formula, space group, theory, result
AuRh₄La₅, "P4/mmm, no. 123", ML-r²SCAN, Im ε_inter at ħω = 3 eV 14
CuZn(110) on Ti-ended Ti2SnC(0001) (211 MAX structure), -, ML-r2SCAN+rVV10, interfacial spacing d 2.2 Å
Co₆Ca₂P₅, "I4/mmm, no. 139", ML-r²SCAN, maximum sphere-projected spin moment 0.7 Bohr magnetons
Sr₃O₁₅Bi₂, "P6₃/mmc, no. 194", ML-r²SCAN, modulus of elasticity in tension 40 GPa
Tl₂FrCsF₄, "P2/m, no. 10", ML-r2SCAN shifted to the HSE06 gap, constringence 29
Y₄Sr₂Sb₂PS₂, "I4/mmm, no. 139", ML-r2SCAN+rVV10, smallest principal plasma frequency 1.3 eV
InSbO3, P-31c, ML-r2SCAN+rVV10, atomization energy per atom 4.4 eV/atom
Sc3Co8Zn, R3m, ML-r²SCAN, transverse contraction ratio 0.40